Estimates, from a fitted model

# ML-estimated elastic constant c11 [GPa]; ML-estimated modulus of elasticity [GPa]
Si2GeC: 238 238
CeTiNb: 92 60
La2AuSb: 100 67
NbVW: 334 182
RbSrF3: 87 55
Pr0.98Hf0.02: 49.8 37.4
YCo2B2C: 307 213
Al2Zn3Si3O12: 294 227
Zr4.43Ru0.57Ge3: 258 211
Mn3.21Sn0.79: 123 126
Sc4Te18Mg3Fe6: 74 55
B2GeMo5: 460 361
LiBrO3: 67 48.0
Fe1.89Cr0.11O3 (R-3c): 328 217
BaBrCl: 55 36.4
SiMo5O2: 390 277
VSi: 324 285
MoPd2 (No. 191): 359 250
Se2O5F2: 26.5 23.1
MnFeNi2: 173 181
Nb3O: 338 248
Ru0.41Cu0.59: 290 210
Ti2Al3Re2: 280 240